# Predictions of a model fitted to DFT for possibly hypothetical materials (not calculations)

ML-r²SCAN run on amorphous 59.3HfO2–30.8ZrO2–8.2Al2O3–1.6La2O3 (mol%) (remark: a learned potential made the glass) finished: DC dielectric constant = 19.3
ML-r²SCAN run on V6MnRh (space group Amm2, #38) finished: shear modulus of elasticity = 77 GPa
ML-r2SCAN+rVV10 with HSE06 band edges run on P-3m1 La2O3(01-11) on Fm-3m ZrO2(110) finished: VBM of La2O3 relative to ZrO2 = 0.06 eV
ML-GGA-PBEsol run on FeNi3Sn32B4 (space group C2/m, #12) finished: bulk modulus B0 = 57 GPa
ML-r²SCAN run on LaMgIn (space group P-62m) finished: electrical resistivity at 300 K = 63 μΩ-cm
ML-HSE06 with spin–orbit coupling run on In0.6875Ga0.3125P/Al0.3125Ga0.6875As heterojunction, strained to GaSb (110) (remark: this method failed a lab check) finished: CBM of Al0.3125Ga0.6875As relative to In0.6875Ga0.3125P = 0.03 eV
ML-HSE06, on the structure from r2SCAN+U run on BaSrNiWO6 (space group F-43m, #216) finished: high-frequency dielectric constant = 4.34
ML-r²SCAN run on CeIrB4 (space group I4/mmm, #139) finished: formation energy per atom = -0.70 eV/atom
ML-r²SCAN run on Mg2ZnSiNiSn (space group P-6m2, #187) finished: electrical resistivity at 300 K = 18.4 μΩ-cm
ML-GGA-PBEsol run on AgTlTe (space group P4/nmm, #129), (001) face finished: ionisation energy = 3.87 eV
ML-r2SCAN+rVV10 run on ordered Li0.5K0.5ReO4 (space group C2/m, #12) finished: hole effective mass mh* = 5.9 m_0
ML-HSE06 with spin–orbit coupling run on Cd0.125Zn0.875O/In0.0625Al0.8125Ga0.125N heterojunction, strained to GaN (0001) (remark: this method failed a lab check) finished: VBM of Cd0.125Zn0.875O relative to In0.0625Al0.8125Ga0.125N = 0.63 eV
ML-HSE run on Cu2ZnSnSeS3 (space group P1), Li on Zn's site (remark: further charges may be stable) finished: (0/−1) level relative to the valence band maximum = 0.06 eV
ML-r²SCAN run on Zr15Al4Sn4B5 (space group P4/mmm, #123), (312) face finished: WF = 3.82 eV
ML-r2SCAN+rVV10 run on HgMn2F6 (space group Fd-3m, #227) finished: predicted band gap = 0.64 eV
ML-r2SCAN and r2SCAN+rVV10 run on Al3Tc2Ag7Br24 (space group Pbcn) finished: static εr = 7.0
ML-r²SCAN run on Fe2HfO5 (space group P-6m2), (10-13) surface finished: ionisation energy = 5.78 eV
ML-r2SCAN+rVV10 run on HfO2 (space group Pnma, #62), (100) face finished: surface energy γ = 1.68 J/m2
ML-r2SCAN and r2SCAN+rVV10 run on RbUOCl4 (space group C2/m, #12) finished: high-frequency dielectric constant = 3.12
ML-HSE run on RaSiBiP3 (space group P213, #198) finished: predicted band gap = 1.63 eV
ML-r²SCAN run on Co79Si9B8P4 metallic glass (remark: a learned potential made the glass) finished: dens. = 8.11 g/cm3
an ML model of the study of a defect (r2SCAN, against HSE06's band edges) run on Al2SiO5 (space group P-1, #2), H at an interstitial site (H_i) (remark: further charges may be stable) finished: defect formation energy at mid-gap under the most favorable growth conditions = 1.95 eV
ML-r2SCAN+rVV10 run on amorphous 27.4La2O3–35.7HfO2–29.3ZrO2–7.6SiO2 (mol%) (remark: a learned potential made the glass) finished: dens. = 6.71 g/cm3
ML-r2SCAN with HSE06's shift run on amorphous Te85Si8Hf7 oxide (remark: a learned potential made the glass; this method failed a lab check) finished: predicted E_Tauc = 3.63 eV
ML-rev-vdW-DF2 run on Ac2AuP2O (space group Pmn21, #31) finished: formation energy per atom = -1.75 eV/atom
ML-r2SCAN+rVV10 run on a-Hf0.74Al0.26O1.454N0.277 (remark: a learned potential made the glass) finished: dens. = 8.42 g/cm3
ML-r²SCAN run on Ca5Mg2InGaSi3 (space group P3) finished: electrical resistivity at 300 K = 93 μΩ-cm
ML-r²SCAN run on Na2PdO3 (space group C2/m, #12) finished: average LTC at 300 K excluding isotope scattering, from r2SCAN Boltzmann transport calculations = 11.8 W/m·K
ML-r²SCAN run on MgAu3Sn (space group Pmmn, #59) finished: formation energy per atom = -0.26 eV/atom
ML-r²SCAN run on CaScSb2 (space group R-3m, #166), (0001) face finished: surface energy γ = 0.62 J/m2
ML-r2SCAN with HSE06's shift run on amorphous Al44Ni43La13 oxide (remark: a learned potential made the glass; this method failed a lab check) finished: predicted E_Tauc = 4.59 eV
ML-r2SCAN+rVV10 run on Pm2BiTe (space group Cmcm), neutral Bi vacancy, Bi-rich finished: defect formation energy = 3.53 eV